{"compound": "Mg-In-Pd-Au compound Mg4In2PdAu8", "space_group": "C2/m", "system": "(001) face", "method": "ML-DFT (r2SCAN)", "workfunction [eV]": 4.43}
{"compound": "rubidium cadmium antimonide RbCd4Sb3", "space_group": "R-3m", "system": "(0001) face", "method": "ML-DFT (r2SCAN)", "workfunction [eV]": 1.54}
{"compound": "Au-Pt compound AuPt", "space_group": "Pmma", "system": "(101) face", "method": "ML-DFT (r2SCAN)", "workfunction [eV]": 5.51}
{"compound": "OIrTl2", "space_group": "Fm-3m", "system": "(110) surface", "method": "ML-r2SCAN+rVV10", "workfunction [eV]": 3.96}
{"compound": "titanium iron silicide TiFe3Si2", "space_group": "Imma", "system": "(101) face", "method": "ML-DFT (r2SCAN)", "workfunction [eV]": 4.30}
{"compound": "Sr9Ta6Ga12Sn12C4", "space_group": "Pmn2_1", "system": "(110) face", "method": "ML-DFT (r2SCAN)", "workfunction [eV]": 3.61}
{"compound": "AlV4SbMoRu2", "space_group": "P1", "system": "(10-1) face", "method": "ML-DFT (r2SCAN)", "workfunction [eV]": 4.10}
{"compound": "Fe5Pt4Ge", "space_group": "P4/m", "system": "(201) surface", "method": "ML-DFT (r2SCAN)", "workfunction [eV]": 4.78}
{"compound": "SrSe2(PO4)3", "space_group": "R3", "system": "(0001) face", "method": "ML-DFT (r2SCAN)", "workfunction [eV]": 6.09}
{"compound": "SbIr", "space_group": "Pm-3m", "system": "(111) face", "method": "ML-DFT (r2SCAN)", "workfunction [eV]": 4.58}
{"compound": "yttrium zirconium carbide YZrC2", "space_group": "P4/nmm", "system": "(110) face", "method": "ML-DFT (r2SCAN)", "workfunction [eV]": 3.47}
{"compound": "B2Ca2Te", "space_group": "I41/amd", "system": "(100) surface", "method": "ML-r2SCAN+rVV10", "workfunction [eV]": 2.90}
{"compound": "aluminum palladium phosphide AlPd2P2", "space_group": "I4/mmm", "system": "(114) face", "method": "ML-DFT (r2SCAN)", "workfunction [eV]": 4.87}
{"compound": "Sc7RePb2BrN7", "space_group": "Pmmn", "system": "(120) surface", "method": "ML-DFT (r2SCAN)", "workfunction [eV]": 3.38}
{"compound": "titanium molybdenum nitride TiMoN2", "space_group": "Pmmn", "system": "(010) face", "method": "ML-DFT (r2SCAN)", "workfunction [eV]": 3.80}
{"compound": "Zr-Ir compound ZrIr2", "space_group": "Cmmm", "system": "(311) face", "method": "ML-DFT (r2SCAN)", "workfunction [eV]": 4.51}